compound & space group & functional & shear modulus of elasticity [GPa] \\
\hline
LaMg₉Si₂Pt & No. 121 & ML-DFT-r2SCAN & 36 \\